Estimates from a network trained on simulations for materials that may not exist (not first-principles results):

When the (010) surface of Mg2CuSb [Cmcm] is calculated with ML-DFT-r2SCAN, the surface energy γ is 0.41 J/m².
When N_S in triclinic ordered GeSe0.25S0.75 [P-1] is calculated with ML-r²SCAN+rVV10 with HSE06 band edges (remark: further charges may be stable), the transition level ε(0/-1) measured from the VBM is 0.20 eV.
We ran ML-DFT-r2SCAN on LaPd2Zn3 [P6/mmm] and found that its shear modulus G is 35.9 GPa.
When CaSr2Te3 [P-3] is calculated with ML-DFT-HSE06, the estimated bandgap energy is 2.49 eV.